crystal  symmetry  case  method  remark  result
amorphous Ge0.65Te0.26La0.09O1.96  -  -  ML-r2SCAN  a learned potential made the glass  low-frequency dielectric constant 11
(001)-oriented Ag2ZnSiSeS3 surface  #8  -  ML-r2SCAN  -  surface energy 0.4 J m⁻²
amorphous silicon boron aluminum oxynitride (Si0.59B0.21Al0.2O1.443N0.235)  -  -  ML-r2SCAN  a learned potential made the glass  low-frequency dielectric constant 4.8
Li8BeCrN5  #212  -  ML-HSE06  -  estimated energy gap 1.8 eV
CoSc2VN4  C2/m  neutral N vacancy, N-rich  ML-r2SCAN  -  defect formation energy 1.1 eV
(001)-oriented Sc2Ta2W3Re2 surface  #139  -  ML-r²SCAN+rVV10  -  electron work function 3.2 eV
ZrTa2Nb6  #12  -  ML-r2SCAN  -  estimated energy gap 0.0 eV
ScGaTe2  #115  -  ML-r2SCAN  -  modulus of rigidity (G) 15 GPa
Sc4Rh3Al16  P4/mmm  (101) surface  ML-r2SCAN  -  surface energy 1.6 J m⁻²
Ag2Bi2WO7  #9  tungsten-on-bismuth antisite defect (W_Bi), at the defect's most favorable μ limit  ML-r²SCAN with HSE06 band edges  further charges may be stable  midgap formation energy 2.9 eV
K3Au2In5  Ibam  -  ML-r2SCAN  -  plasma energy 2.8 eV
Cd(0001) on Mo-terminated Mo3Si(110) (A15 structure)  -  -  ML-r²SCAN+rVV10  this method failed a lab check  work of separation 2.6 J m⁻²